These calculated values have been blurred a little, so none is exact.

With approximate r2SCAN with HSE06 band edges, the φBn for a HfNi2Si2 contact on AlGaN2(10-10) (remark: this method failed its lab check) is 0.98 eV.
For monolayer α-In2Se3 (octahedral In down) on Nb(110) (remark: the sheet didn't stay whole; this method failed a lab check: a barrier's change between two contacts, against spectra), we find the approximate r2SCAN+rVV10 with HSE06 band edges φBn to be about 0.5 eV.
Result for a WSi2 contact on Si(111), with B segregation (remark: this method failed its lab check), approximate r2SCAN with HSE06 band edges level, φBn: about 0.63 eV.
Note on an I4/mmm Mn3Ga(001) contact on R-3 MnTiO3(01-12) (remark: this method failed a lab check: a barrier's change between two metals on one substrate): φBn with approximate r2SCAN+rVV10 with HSE06 band edges is 1.17 eV.
Note that the approximate r2SCAN+rVV10 with HSE06 band edges φBn for the Nb(110)/WSi2N4 monolayer contact (remark: this method failed a lab check: a barrier's change between two contacts, against spectra) is about 0.31 eV.
According to approximate r2SCAN with HSE06 band edges, the φBn for an YSi contact on ZnO(10-10) (remark: this method failed its lab check) equals 0.07 eV.
At the approximate r2SCAN with HSE06 band edges level, the φBn for YSe on 3C-SiC(110) (remark: this method failed its lab check) is about 0.48 eV.
